Surrogate-model predictions for real and hypothetical materials (not calculations)

When single-layer GaSe supported on Hf(0001) is calculated with ML-r2SCAN+rVV10, the unrelaxed interfacial cleavage energy is 4.26 J/m2. We ran ML-r2SCAN+rVV10 on single-layer PtS2 supported on CuZn(110) and found that its unrelaxed interfacial cleavage energy is 0.99 J/m2. We ran ML-r2SCAN+rVV10 on single-layer PtS2 supported on HfTe2 and found that its unrelaxed interfacial cleavage energy is 0.24 J/m2. We ran ML-r2SCAN+rVV10 on single-layer GaSe supported on Cr(100) and found that its unrelaxed interfacial cleavage energy is 4.18 J/m2. When single-layer arsenene supported on Sn(101) is calculated with ML-r2SCAN+rVV10, the unrelaxed interfacial cleavage energy is 0.39 J/m2. When monolayer ZrS3 on Zn(0001) is calculated with ML-r2SCAN+rVV10, the unrelaxed interfacial cleavage energy is 0.42 J/m2. We ran ML-r2SCAN+rVV10 on monolayer WSSe (S side down) on PdBi2 and found that its unrelaxed interfacial cleavage energy is 0.35 J/m2. When single-layer α-In2Se3 (tetrahedral In down) supported on Pb(100) is calculated with ML-r2SCAN+rVV10, the unrelaxed interfacial cleavage energy is 0.28 J/m2. When monolayer ZrNCl on CoSi2(111) is calculated with ML-r2SCAN+rVV10, the unrelaxed interfacial cleavage energy is 0.27 J/m2. We ran ML-r2SCAN+rVV10 on single-layer Bi2Te3 supported on Ag(111) and found that its unrelaxed interfacial cleavage energy is 0.80 J/m2. We ran ML-r2SCAN+rVV10 on single-layer BiOCl supported on Cr(110) and found that its unrelaxed interfacial cleavage energy is 1.52 J/m2. When single-layer WS2 supported on Ru(0001) is calculated with ML-r2SCAN+rVV10, the unrelaxed interfacial cleavage energy is 1.48 J/m2.